Estimates for ideal, clean interfaces

surrogate r2SCAN+rVV10 gives the monoclinic HfO2(10-1)/trigonal CaMg2N2(10-11) interface a work of separation of 1.7 J/m2.